Machine-learning estimates, not calculations

crystal & system & theory & migration barrier [eV] \\
\hline
monoclinic hafnium(IV) oxide & interstitial boron diffusion, charge state -1 & estimated r2SCAN & 1.81 \\